Estimates, from a fitted model

compound | ML-estimated Debye temperature [K]
Pb2YIrO6 is 298
Ir0.9Sb0.84Se0.96Mo0.04 is 304
VGe is 480
Sn5Rh4 is 282
ErCsTe2 is 162
YbIO (space group P4/nmm, no. 129) is 186
LaO2 (space group Pnma, no. 62) is 404
HfZrTi is 248